Surrogate-model predictions for real and hypothetical materials (not first-principles results):

Nb2AgGe2HO10 in P-1, W on Nb's site | ML-r2SCAN with HSE06 band edges (remark: further charges may be stable) | transition level above valence band (+1/0): 2.66 eV
amorphous SiO2/HfO2 with an oxide layer of 50% La and 50% W, at 10.9×10¹⁴ cations/cm² | ML-r2SCAN (remark: a learned potential made the glass; this method failed a lab check; the HfO2 is largely crystalline) | threshold shift: -0.418 V